Estimates, from a fitted model

Columns: ML-estimated melting point [kelvin]; ML-estimated bulk modulus B [GPa]; ML-estimated enthalpy of formation ΔH_f [eV atom⁻¹]; ML-estimated mean atomic volume [Å³ per atom]; ML-estimated thermal conductivity κ [W/(m K)]
Ca2Ta 1323 34.1 0.14 31.6 20.7
SmGaO3 2025 185 -3.09 11.34 6.1
Ba2Gd6Cr5O26 1670 90 -2.84 14.64 3.14
Ga9Mn8Sm26 1118 53 -0.34 26.5 1.26
Cs2I6Se 714 12.3 -0.77 42.6 0.416
Rb3TlCu2Cl10 614 17.3 -1.41 27.4 0.61
Na3TbBr6 854 16.2 -1.98 30.6 0.69
ZrAu 1896 141 -0.59 19.63 36.9
CaIn3 981 42.5 -0.41 25.7 53
CuIn3 528 56 -0.03 21.8 50
Na8ScAgPbO8 1205 67 -1.77 13.76 1.77
GdIn2 1497 60 -0.58 25.7 12.9
K3MoHO5 896 28.1 -1.98 16.65 1.37
Ti0.7Ta0.3 1787 119 -0.01 17.66 12.4
Tm3Cr2As5 1745 92 -1.02 19.81 2.77
tetragonal Sc5Ge3 (I4/mcm, #140) 2217 91 -0.96 20.0 3.44